Bi1 Nb1 O6 Pd1 (P1) was studied in ML-r2SCAN, where its ε(0) equals 37.4.
Within ML-r2SCAN, Sc2Ga4O9 (P63/mcm) is found to have an ε(0) of 15.9.